ML estimates for real and hypothetical materials (not first-principles results)

crystal  theory  remark  work of separation [J/m²]
ScAlN<sub>2</sub> (110) [wurtzite (10-10)] deposited on SrTiO<sub>3</sub> (100)  ML-r2SCAN+rVV10  this method failed a lab check  2.2
ilmenite-type CaSnO<sub>3</sub> (0001) deposited on hexagonal NbN (10-11)  ML-r2SCAN+rVV10  this method failed a lab check  2.3